Machine-learning estimates, not calculations

- P63/mmc CuS(0001) on C2/m TaSb2(10-1): ML-r2SCAN+rVV10 interface separation energy 1.1 J m-2
- TiAl (101) deposited on Ti-terminated 312 MAX-type Ti3SiC2 (0001): ML-r2SCAN+rVV10 (remark: this method has passed no lab check, and failed one on pairs that react) work of interfacial separation per unit area 3.9 J m-2